ML-DFT-HSE06 predicts that ZnNd₂O₄ (space group P1, No. 1) (remark: 4f levels left out) has a predicted band gap E_g of 4.00 eV.
ML-DFT-HSE06 predicts that cobalt dioxide (space group Pnnm, No. 58) has a predicted band gap E_g of 0.78 eV.
ML-DFT-HSE06 predicts that Be₈Se₄SO₃ (space group Cmc2₁, No. 36) has a predicted band gap E_g of 4.39 eV.
ML-DFT-HSE06 predicts that YNbCuAuF12 (space group P2/c) has a predicted band gap E_g of 1.92 eV.